Surrogate-model predictions

At the ML-estimated r²SCAN+rVV10 level, the MoSi2-type TaNi2(001)/orthorhombic TiP2S6(110) interface (remark: this method failed a lab check: work of separation) shows a separation work of 2.35 J/m2.
At the ML-estimated r²SCAN+rVV10 level, P4/mbm Nb3B2(100) on I41/amd YPO4(100) (remark: this method failed a lab check: work of separation) shows a separation work of 1.77 J/m2.